Output of a DFT surrogate for possibly hypothetical materials (not simulated directly).

crystal, space group, system, functional, remark, result
Ge₀.₉₃₇₅Si₀.₀₆₂₅/Ge₀.₉₀₆₂₅Si₀.₀₉₃₇₅ heterojunction on a (110) GaAs substrate, -, -, ML-HSE06 + SOC, this method failed a lab check, conduction band offset of Si₀.₀₉₃₇₅Ge₀.₉₀₆₂₅ with respect to Si₀.₀₆₂₅Ge₀.₉₃₇₅ 0.00 eV
PdIn6, P4/mmm, (001) surface, ML-r2SCAN, -, surface energy 0.44 J m-2
SrNd2O4, Cmcm, -, ML-DD-r2SCANH with spin-orbit coupling, 4f levels left out, estimated band gap E_g 5.22 eV
bcc niobium, -, zinc dissolved at low concentration, ML-r2SCAN, -, solution energy referenced to the solute's elemental chemical potential -0.06 eV